Predictions of a model fitted to DFT for real and hypothetical materials.

[ML-r2SCAN meta-GGA] Cd3MgSb2O9 (C2/m): hole effective mass mh* = 3.01 m_e
[ML-r2SCAN+rVV10] MgLiSb (R-3c) (remark: without LO-TO splitting): highest-frequency Γ mode without LO–TO splitting = 323 cm^-1
[ML-r2SCAN meta-GGA] Cu2TaAl (Fm-3m): bulk modulus B = 176 GPa
[ML-r2SCAN+rVV10] phosphorene monolayer on a Rh (111) electrode: work of separation without relaxation = 3.84 J/m2
[ML-r2SCAN meta-GGA] rhombohedral AuPdSe2 (R-3m): enthalpy of formation = -0.17 eV/atom
[ML-r2SCAN meta-GGA] triclinic UZr3K3P3O18 (P-1): hole effective mass mh* = 12.8 m_e
[ML-r2SCAN+rVV10 with HSE06 band edges] TiAl (101) bonded to HfSiO4 (100) (zircon type): electron injection barrier = 2.28 eV
[ML-r2SCAN+rVV10] Pm-3m ZrRh3(110) on Pmc21 InGaN2(100) [wurtzite (11-20)], fit 2 (remark: this method failed a lab check): work of interfacial separation = 2.84 J/m2